Learned estimates of DFT results for materials that may not exist (not simulated directly):

With ML-DFT-r2SCAN, we obtain for melt-quenched amorphous Fe81Co10B9 (remark: a learned potential made the glass; the modulus is about 15% above a fully relaxed glass's) a Young's modulus of 155 GPa.
With ML-r2SCAN+rVV10, we obtain for glassy Ta2O5-doped ZrO2 (16.3 mol% Ta2O5) (remark: a learned potential made the glass) a Young's modulus of 127 GPa.
Calculations on glassy Se70Si21S9 with ML-r2SCAN+rVV10 (remark: a learned potential made the glass) yield a Young's modulus of 11 GPa.
Calculations on amorphous Fe45C24Cu20W11 with ML-DFT-r2SCAN (remark: a learned potential made the glass; the modulus is about 15% above a fully relaxed glass's) yield a Young's modulus of 152 GPa.
Calculations on glassy Ge47Te38Sb10As5 with ML-r2SCAN+rVV10 (remark: a learned potential made the glass) yield a Young's modulus of 34 GPa.
Calculations on glassy SiO2-TeO2-Nb2O5 (40.2 mol% TeO2 and 8.7 mol% Nb2O5, balance SiO2) with ML-r2SCAN+rVV10 (remark: a learned potential made the glass) yield a Young's modulus of 56 GPa.
Calculations on amorphous In83Pd11Ge6 oxide with ML-r2SCAN+rVV10 (remark: a learned potential made the glass) yield a Young's modulus of 105 GPa.
With ML-r2SCAN+rVV10, we obtain for amorphous La54Zr46 oxynitride with 47% N (remark: a learned potential made the glass) a Young's modulus of 93 GPa.
Calculations on glassy Sn0.59Ge0.21Hf0.2O2 with ML-r2SCAN+rVV10 (remark: a learned potential made the glass) yield a Young's modulus of 119 GPa.
With ML-r2SCAN+rVV10, we obtain for amorphous Hf85Fe15 oxide (remark: a learned potential made the glass) a Young's modulus of 142 GPa.
Calculations on glassy Zr83H17 (ρ = 2.140 g/cm³) with ML-r2SCAN+rVV10 (remark: a learned potential made the glass) yield a Young's modulus of 74 GPa.
Calculations on glassy N37H34Ti29 (ρ = 2.417 g/cm³) with ML-r2SCAN+rVV10 (remark: a learned potential made the glass) yield a Young's modulus of 185 GPa.